# Values estimated by a neural network for possibly hypothetical materials (not calculations)

ML-r2SCAN with HSE06 band edges predicts that the ErSb/AlGaN2(000-1) metal-semiconductor junction (remark: this method failed a lab check; 4f levels left out) has an n-type SBH of 1.75 eV.
ML-r2SCAN with HSE06 band edges gives the Ni2Si/AlGaN2(10-10) metal-semiconductor junction (remark: this method failed a lab check) an n-type SBH of 1.79 eV.
ML-r2SCAN with HSE06 band edges gives Rh on AlGaN2(000-1) (remark: this method failed a lab check) an n-type SBH of 2.16 eV.
ML-r2SCAN with HSE06 band edges gives the RuZn3/ZnS(110) metal-semiconductor junction (remark: this method failed a lab check) an n-type SBH of 1.47 eV.
ML-r2SCAN with HSE06 band edges gives the Mg2Cu/3C-SiC(100) metal-semiconductor junction (remark: this method failed a lab check) an n-type SBH of 0.44 eV.
ML-r2SCAN with HSE06 band edges predicts that the Ta5B6/InP(100) metal-semiconductor junction (remark: this method failed a lab check) has an n-type SBH of 0.43 eV.
ML-r2SCAN with HSE06 band edges gives the Zr2Cu/AlN(0001) metal-semiconductor junction (remark: this method failed a lab check) an n-type SBH of 2.87 eV.
ML-r2SCAN with HSE06 band edges gives Ta2C on CdS(0001) (remark: this method failed a lab check) an n-type SBH of -0.24 eV.
ML-r2SCAN with HSE06 band edges gives Ca5Ge3 on AlN(000-1) (remark: this method failed a lab check) an n-type SBH of 3.02 eV.
ML-r2SCAN with HSE06 band edges gives the TaAl3/CdSe(10-10) metal-semiconductor junction (remark: this method failed a lab check) an n-type SBH of -0.26 eV.
ML-r2SCAN with HSE06 band edges predicts that the Hf2Au/In2AsP(110) metal-semiconductor junction (remark: this method failed a lab check) has an n-type SBH of -0.15 eV.
ML-r2SCAN with HSE06 band edges gives the ScCu/AlGaN2(000-1) metal-semiconductor junction (remark: this method failed a lab check) an n-type SBH of 1.20 eV.
ML-r2SCAN with HSE06 band edges predicts that the TiAl/GaN(10-10) metal-semiconductor junction (remark: this method failed a lab check) has an n-type SBH of 0.63 eV.
ML-r2SCAN with HSE06 band edges predicts that the Zr3In/H-terminated diamond(110) metal-semiconductor junction (remark: this method failed a lab check) has an n-type SBH of 4.84 eV.
ML-r2SCAN with HSE06 band edges gives the HfZn2/O-terminated diamond(100) metal-semiconductor junction (remark: this method failed a lab check) an n-type SBH of 3.09 eV.
ML-r2SCAN with HSE06 band edges predicts that Er3Si5 on 3C-SiC(110) (remark: this method failed a lab check; 4f levels left out) has an n-type SBH of 0.54 eV.
ML-r2SCAN with HSE06 band edges predicts that the NiSb/c-BN(001) metal-semiconductor junction (remark: this method failed a lab check) has an n-type SBH of 3.32 eV.
ML-r2SCAN with HSE06 band edges gives the ScCo/Si(110) metal-semiconductor junction, with interfacial Ca (remark: this method failed a lab check) an n-type SBH of 0.27 eV.
ML-r2SCAN with HSE06 band edges predicts that the ReSi/GaAs(100) metal-semiconductor junction (remark: this method failed a lab check) has an n-type SBH of 0.73 eV.
ML-r2SCAN with HSE06 band edges predicts that the Ta2AlC/CdSe(000-1) metal-semiconductor junction (remark: this method failed a lab check) has an n-type SBH of -0.03 eV.
ML-r2SCAN with HSE06 band edges predicts that the ErAs/Si(111) metal-semiconductor junction (remark: this method failed a lab check; 4f levels left out) has an n-type SBH of 0.38 eV.
ML-r2SCAN with HSE06 band edges predicts that the AuCu/β-Ga2O3(001) metal-semiconductor junction (remark: this method failed a lab check) has an n-type SBH of 1.38 eV.
ML-r2SCAN with HSE06 band edges predicts that TiRu on ZnO(0001) (remark: this method failed a lab check) has an n-type SBH of -0.70 eV.
ML-r2SCAN with HSE06 band edges predicts that the PtSn2/GaSb(100) metal-semiconductor junction (remark: this method failed a lab check) has an n-type SBH of 0.42 eV.